These calculated values have been blurred a little, so none is exact

approximate HSE06 run on 4H-SiC, C vacancy beside Si substituting for C (remark: Si_C–v_C can rearrange into a lower defect) finished: fixed-charge binding energy for Si_C(0) + v_C(0) → Si_C–v_C(0) = 1.46 eV
approximate HSE06 run on polar orthorhombic HfO2, interstitial H next to interstitial O finished: binding energy, neutral complex from neutral partners = 2.89 eV